Surrogate-model predictions for real and hypothetical materials (not first-principles results).

| Crystal | Symmetry | System | Functional | Result |
|---|---|---|---|---|
| LiAgAl2Te4 | I-4 | - | ML-r²SCAN+rVV10 | isochoric specific heat at 298 K 0.270 J/(g K) |
| bismuth nickelate | C2 | evaluated at temperature T = 300 K | ML-r²SCAN+U | median free path (heat carriers) 48 nm |